Surrogate-model predictions

When the P4/mmm TiAl (001)/Fm-3m Rh (110) interface is calculated with ML-r2SCAN+rVV10, the ideal work of separation is 5.94 J/m².
When Ga(010) on Mo2N(101) (anti-anatase structure) is calculated with ML-r2SCAN+rVV10 (remark: this method has passed no lab check, and failed one on pairs that react), the ideal work of separation is 2.7 J/m².
We ran ML-r2SCAN+rVV10 on the I4/m Nb5Te4 (100)/R-3m NaLuS2 (0001) interface (remark: this method failed a lab check: work of separation) and found that its ideal work of separation is 0.19 J/m².
We ran ML-r2SCAN+rVV10 on Pm-3m HfRu(100) on P42/mnm MnO2(100) (remark: this method failed a lab check: work of separation) and found that its ideal work of separation is 4.71 J/m².
We ran ML-r2SCAN+rVV10 on the R-3m RbSmSe2 (0001)/I-42d CuInTe2 (110) interface and found that its ideal work of separation is 0.28 J/m².
When the Fm-3m Ni (100)/I4/mcm W2B (211) interface is calculated with ML-r2SCAN+rVV10, the ideal work of separation is 5 J/m².
We ran ML-r2SCAN+rVV10 on the Cmcm CsCuO (100)/P-421m AgYTe2 (001) interface and found that its ideal work of separation is 0.65 J/m².
We ran ML-r2SCAN+rVV10 on the Pm-3n Nb3Ge (100)/R-3m Pt3Te4 (0001) interface and found that its ideal work of separation is 2.17 J/m².
We ran ML-r2SCAN+rVV10 on the P42/mnm RuO2 (101)/Pm-3m RbCaF3 (100) interface (remark: this method failed a lab check: work of separation) and found that its ideal work of separation is 0.98 J/m².
We ran ML-r2SCAN+rVV10 on a Ce (111) coating on V2C (111) (remark: this method has passed no lab check, and failed one on pairs that react) and found that its ideal work of separation is 3.27 J/m².
We ran ML-r2SCAN+rVV10 on the P6/mmm NbAu2 (10-10)/Pm-3m MgPd (100) interface and found that its ideal work of separation is 3.79 J/m².
When the P4/mbm V3B2 (110)/Fm-3m YSe (100) interface is calculated with ML-r2SCAN+rVV10, the ideal work of separation is 2.57 J/m².
We ran ML-r2SCAN+rVV10 on I4/mcm Nb5Ge3(110) on Im-3m Li(111) and found that its ideal work of separation is 2.27 J/m².
We ran ML-r2SCAN+rVV10 on the R3m BaTiO3 (11-20)/Fm-3m CeO2 (110) interface and found that its ideal work of separation is 1.57 J/m².
We ran ML-r2SCAN+rVV10 on I4/mcm Zr2Si(001) on P-3m1 SrMg2Bi2(10-11) (remark: this method failed a lab check: work of separation) and found that its ideal work of separation is 1.54 J/m².
When the Fm-3m PrH2 (110)/Cc Ga2Se3 (010) interface is calculated with ML-r2SCAN+rVV10 (remark: this method failed a lab check: work of separation), the ideal work of separation is 1.51 J/m².